Estimated by a model fitted to DFT

At the ML-HSE06 level, the nearest-neighbour configuration of substitutional Zn on the Al site and Fe at a site normally held by Al in alpha-Al2O3 in R-3c (remark: shallow levels aren't counted) shows a location of ε(0/-1) above the valence band edge of 1.67 eV.
At the ML-estimated HSE06 level, F on O's site next to S on O's site in α-quartz SiO2 in P3221 (remark: shallow levels aren't counted) shows a (+2/+1) level measured from the valence band maximum of 0.49 eV.
At the surrogate HSE06 level, As occupying one O site in the first coordination shell of Y substituting for Ti in rutile TiO2 shows an energy lowering upon pairing, As_O(+3) + Y_Ti(-1) → As_O–Y_Ti(+2) of 0.37 eV.
According to ML-HSE06, boron on the silicon site paired with substitutional magnesium on the silicon sublattice in 4H-SiC (remark: shallow levels aren't counted) has a thermodynamic -1/-2 level above the valence band of 1.2 eV.
At the ML-HSE06 level, the Ga_Si-P_Si complex in diamond cubic Si in Fd-3m shows a binding energy (positive if they attract) (Ga_Si(-1) + P_Si(+1) → Ga_Si–P_Si(0)) of 0.78 eV.
According to ML-predicted HSE06, the nearest-neighbour configuration of a single Sn atom replacing Ge and the Ag-on-Si substitution in zinc-blende SiGe in F-43m (an ordered alloy) has a charge-conserving binding energy for Ag_Si(-1) + Sn_Ge(0) → Ag_Si–Sn_Ge(-1) of 0.2 eV.
At the surrogate HSE06 level, F at a site normally held by O with substitutional C on the La site as its nearest neighbour in rhombohedral LaAlO3 (remark: shallow levels aren't counted) shows a E_C − ε(+3/+2) of 5.07 eV.
According to ML-estimated HSE06, substitutional W on the Mo site next to an extra Cl atom between lattice sites in 2H-MoS2 (remark: shallow levels aren't counted) has a transition level above valence band (0/-1) of 1.22 eV.
At the ML-predicted HSE06 level, La on Zn's site next to P on Zn's site in cubic ZnTe shows a binding energy (positive if they attract) (La_Zn(+1) + P_Zn(-1) → La_Zn–P_Zn(0)) of 0.68 eV.
At the ML-estimated HSE06 level, the nearest-neighbour configuration of P on the C sublattice and one Hf atom in place of a host C atom in diamond (remark: shallow levels aren't counted) shows a thermodynamic +2/+1 level above the valence band of 0.34 eV.
At the ML-estimated HSE06 level, interstitial O in the first coordination shell of As on the O sublattice in HfZrO4 in Pc (an ordered alloy) shows a binding energy, neutral complex from neutral partners of 2.31 eV.
At the ML-estimated HSE06 level, a single O vacancy paired with the Li_Hf substitutional defect at nearest-neighbour distance in monoclinic HfO2 in P21/c shows a binding energy of the -2 complex of 1.46 eV.